InTe2S (space group P21/m, #11), (001) surface by ML-r²SCAN+rVV10 -> surface energy σ 0.2 J/m^2
NdMgTi4 (space group F-43m, #216), (331) surface by ML-r²SCAN -> surface energy σ 1.4 J/m^2